# Predictions of a model fitted to DFT for real and hypothetical materials (not calculations)

With ML-r2SCAN+rVV10, we obtain for the ML α-In2Se3 (octahedral In down)/Co(0001) interface a work of adhesion W_adh for rigid separation of 2.21 J/m2. Calculations on the ML WSi2N4/TiC(100) interface with ML-r2SCAN+rVV10 yield a work of adhesion W_adh for rigid separation of 0.40 J/m2. Calculations on the ML MoSi2N4/As(0001) interface with ML-r2SCAN+rVV10 yield a work of adhesion W_adh for rigid separation of 0.26 J/m2. Calculations on the ML HfS2/VN(100) interface with ML-r2SCAN+rVV10 yield a work of adhesion W_adh for rigid separation of 0.75 J/m2. Calculations on monolayer phosphorene on Re(10-10) with ML-r2SCAN+rVV10 yield a work of adhesion W_adh for rigid separation of 4.82 J/m2. Calculations on the ML HfS2/Co(0001) interface with ML-r2SCAN+rVV10 yield a work of adhesion W_adh for rigid separation of 1.17 J/m2. Calculations on the ML PdSe2/Ag(100) interface with ML-r2SCAN+rVV10 yield a work of adhesion W_adh for rigid separation of 1.00 J/m2.